amorphous Al0.5Ba0.5O1.07N0.12/4H-SiC insulator-semiconductor interface by ML-r2SCAN with hybrid band edges (remark: a learned potential made the glass; this method failed a lab check) -> ΔEc (insulator relative to the semiconductor) 0.47 eV
amorphous Ta0.7Ca0.3O1.25N0.53/GaN insulator-semiconductor interface by ML-r2SCAN with hybrid band edges (remark: a learned potential made the glass; this method failed a lab check) -> ΔEc (insulator relative to the semiconductor) 1.00 eV
amorphous Si0.9Zn0.1O1.9/4H-SiC insulator-semiconductor interface by ML-r2SCAN with hybrid band edges (remark: a learned potential made the glass; this method failed a lab check) -> ΔEc (insulator relative to the semiconductor) 2.39 eV
amorphous Hf0.7Ta0.3O2.15/AlGaAs2 insulator-semiconductor interface by ML-r2SCAN with hybrid band edges (remark: a learned potential made the glass; this method failed a lab check) -> ΔEc (insulator relative to the semiconductor) 0.95 eV
amorphous Si0.9Al0.1O1.95 on InAs by ML-r2SCAN with hybrid band edges (remark: a learned potential made the glass; this method failed a lab check) -> ΔEc (insulator relative to the semiconductor) 5.11 eV
amorphous Sm0.6Zr0.4O1.7/4H-SiC insulator-semiconductor interface by ML-r2SCAN with hybrid band edges (remark: a learned potential made the glass; this method failed a lab check; 4f levels left out) -> ΔEc (insulator relative to the semiconductor) 0.11 eV
amorphous Be0.8Si0.2O1.2/1L WSe2 insulator-semiconductor interface by ML-r2SCAN with hybrid band edges (remark: a learned potential made the glass; this method failed a lab check) -> ΔEc (insulator relative to the semiconductor) 2.64 eV
amorphous SiO2 on AlGaAs2 by ML-r2SCAN with hybrid band edges (remark: a learned potential made the glass; this method failed a lab check) -> ΔEc (insulator relative to the semiconductor) 2.94 eV
amorphous AlSmO3/4H-SiC insulator-semiconductor interface by ML-r2SCAN with hybrid band edges (remark: a learned potential made the glass; this method failed a lab check; 4f levels left out) -> ΔEc (insulator relative to the semiconductor) 0.65 eV
amorphous SiO2/InGaSb2 insulator-semiconductor interface by ML-r2SCAN with hybrid band edges (remark: a learned potential made the glass; this method failed a lab check) -> ΔEc (insulator relative to the semiconductor) 4.48 eV
amorphous Al0.5Lu0.5O1.09N0.27/4H-SiC insulator-semiconductor interface by ML-r2SCAN with hybrid band edges (remark: a learned potential made the glass; this method failed a lab check) -> ΔEc (insulator relative to the semiconductor) 0.41 eV
amorphous Ga2Zr2O7/Ge insulator-semiconductor interface by ML-r2SCAN with hybrid band edges (remark: a learned potential made the glass; this method failed a lab check) -> ΔEc (insulator relative to the semiconductor) 1.80 eV
amorphous La0.8Ti0.2O1.6/GaN insulator-semiconductor interface by ML-r2SCAN with hybrid band edges (remark: a learned potential made the glass; this method failed a lab check) -> ΔEc (insulator relative to the semiconductor) 1.81 eV
amorphous Al0.8Zr0.2O1.6/Ga2AsP insulator-semiconductor interface by ML-r2SCAN with hybrid band edges (remark: a learned potential made the glass; this method failed a lab check) -> ΔEc (insulator relative to the semiconductor) 1.90 eV
amorphous Ta0.9Y0.1O2.4/1L WSe2 insulator-semiconductor interface by ML-r2SCAN with hybrid band edges (remark: a learned potential made the glass; this method failed a lab check) -> ΔEc (insulator relative to the semiconductor) 0.39 eV
amorphous Ho2Si2O7 on monolayer MoS2 by ML-r2SCAN with hybrid band edges (remark: a learned potential made the glass; this method failed a lab check; 4f levels left out) -> ΔEc (insulator relative to the semiconductor) 2.96 eV
amorphous Y0.8Zr0.2O1.6/Si insulator-semiconductor interface by ML-r2SCAN with hybrid band edges (remark: a learned potential made the glass; this method failed a lab check) -> ΔEc (insulator relative to the semiconductor) 1.64 eV
amorphous Zn0.8Pd0.2O1.2 on monolayer MoS2 by ML-r2SCAN with hybrid band edges (remark: a learned potential made the glass; this method failed a lab check) -> ΔEc (insulator relative to the semiconductor) 0.43 eV
amorphous Ti0.4Sn0.6O2/4H-SiC insulator-semiconductor interface by ML-r2SCAN with hybrid band edges (remark: a learned potential made the glass; this method failed a lab check) -> ΔEc (insulator relative to the semiconductor) -0.86 eV
amorphous La0.9Nb0.1O1.6 on monolayer WSe2 by ML-r2SCAN with hybrid band edges (remark: a learned potential made the glass; this method failed a lab check) -> ΔEc (insulator relative to the semiconductor) 3.01 eV
amorphous Ga0.8Si0.2O1.6/GaN insulator-semiconductor interface by ML-r2SCAN with hybrid band edges (remark: a learned potential made the glass; this method failed a lab check) -> ΔEc (insulator relative to the semiconductor) 1.03 eV
amorphous Sc0.8Ta0.2S1.7 on GaN by ML-r2SCAN with hybrid band edges (remark: a learned potential made the glass; this method failed a lab check) -> ΔEc (insulator relative to the semiconductor) 0.91 eV
amorphous Sn0.4Zr0.6O2/SiGe insulator-semiconductor interface by ML-r2SCAN with hybrid band edges (remark: a learned potential made the glass; this method failed a lab check) -> ΔEc (insulator relative to the semiconductor) 0.55 eV
amorphous Hf0.7Ta0.3O2.15/1L WS2 insulator-semiconductor interface by ML-r2SCAN with hybrid band edges (remark: a learned potential made the glass; this method failed a lab check) -> ΔEc (insulator relative to the semiconductor) 1.39 eV
amorphous Ta0.7Ti0.3O1.43N0.61/InAlAs2 insulator-semiconductor interface by ML-r2SCAN with hybrid band edges (remark: a learned potential made the glass; this method failed a lab check) -> ΔEc (insulator relative to the semiconductor) 0.39 eV
amorphous Hf0.9Mg0.1O1.16N0.5/GaN insulator-semiconductor interface by ML-r2SCAN with hybrid band edges (remark: a learned potential made the glass; this method failed a lab check) -> ΔEc (insulator relative to the semiconductor) 1.13 eV
amorphous ZnN0.18O0.73/1L MoSe2 insulator-semiconductor interface by ML-r2SCAN with hybrid band edges (remark: a learned potential made the glass; this method failed a lab check) -> ΔEc (insulator relative to the semiconductor) 0.10 eV
amorphous Al0.8P0.2O1.7/Ga2AsSb insulator-semiconductor interface by ML-r2SCAN with hybrid band edges (remark: a learned potential made the glass; this method failed a lab check) -> ΔEc (insulator relative to the semiconductor) 3.26 eV
amorphous Ta0.8Y0.2O2.3/GaN insulator-semiconductor interface by ML-r2SCAN with hybrid band edges (remark: a learned potential made the glass; this method failed a lab check) -> ΔEc (insulator relative to the semiconductor) 1.41 eV
amorphous Ti0.9Nb0.1O2.05/GaAs insulator-semiconductor interface by ML-r2SCAN with hybrid band edges, after melting in r2SCAN (remark: this method failed a lab check) -> ΔEc (insulator relative to the semiconductor) 0.57 eV
amorphous Ca0.7Ga0.3O0.99N0.11/4H-SiC insulator-semiconductor interface by ML-r2SCAN with hybrid band edges (remark: a learned potential made the glass; this method failed a lab check) -> ΔEc (insulator relative to the semiconductor) -0.71 eV
amorphous Zn0.9Ga0.1O1.05/GaN insulator-semiconductor interface by ML-r2SCAN with hybrid band edges (remark: a learned potential made the glass; this method failed a lab check) -> ΔEc (insulator relative to the semiconductor) -0.58 eV